# Machine-learning estimates for real and hypothetical materials

With ML-r²SCAN+rVV10, we obtain for a (1 1 0) slab of CaI2 (I-42d) an E_surf of 0.24 J/m².

Calculations on non-crystalline Ge40Sb13Se38W9 with ML-r²SCAN+rVV10 (remark: a learned potential made the glass) yield an elastic modulus of 38.4 GPa.

With ML-r²SCAN+rVV10, we obtain for cubic ZnS(100) covered by RbO(011) (remark: this method failed a lab check) an interface separation energy of 0.43 J/m².

With ML-r²SCAN+rVV10 with HSE06 band edges, we obtain for cubic ZrO2(111) contacted by Co2Si(101) (remark: this method failed a lab check) an E_c − E_F at the interface of 1.52 eV.

Calculations on O6ScTiU (P-31c) with ML-r2SCAN meta-GGA yield a hole effective mass of 30.2 m0.

With ML-HSE06 hybrid DFT, we obtain for Mg4TeS3 (P3m1) a predicted VBM–CBM gap of 1.97 eV.

With ML-HSE06 hybrid DFT, we obtain for the (110) surface of NaAgAs2 (Pna21) (from the bulk band edges) an IP of 3.84 eV.

With ML-r2SCAN meta-GGA, we obtain for Zr as a dilute alloying solute in Al a heat of solution with respect to the pure elemental solute of -1.31 eV.

With ML-r²SCAN+rVV10, we obtain for the monolayer h-BN/Ru(11-20) interface a rigid work of separation of 1.19 J/m².

Calculations on a-Al12B19Ni56P13 with ML-r2SCAN meta-GGA (remark: a learned potential made the glass; the modulus is about 15% above a fully relaxed glass's) yield an elastic modulus of 145 GPa.

Calculations on LaIr5 on InAs(110) with ML-r2SCAN meta-GGA yield a specific interfacial energy of -0.42 J/m².

Calculations on β-Al0.25Ga1.75O3/β-Ga2O3 on β-Al0.25In0.5Ga1.25O3(010) with an ML model of a dielectric-dependent hybrid + SOC (remark: this method failed a lab check) yield a valence band offset of β-Al0.25Ga1.75O3 with respect to β-Ga2O3 of 0.03 eV.